MgHfRhZn [F-43m] by ML-r2SCAN -> DOS at the Fermi level 0.546 per eV per atom